Learned estimates of DFT results for real and hypothetical materials

| crystal | symmetry | system | functional | remark | transition level above valence band (0/-1) [eV] |
|---|---|---|---|---|---|
| ZnSe | P6₃mc, hexagonal | As atom occupying a Se lattice site | ML-r2SCAN with HSE06 band edges | further charges may be stable | 0.6 |